Estimated by a model fitted to DFT

## fcc Au(110) deposited on tetragonal InGaP<sub>2</sub>(112) [zincblende (110)]
ML-estimated r2SCAN+rVV10 results
remark: this method failed a lab check: work of separation
work of separation: 1.54 J/m²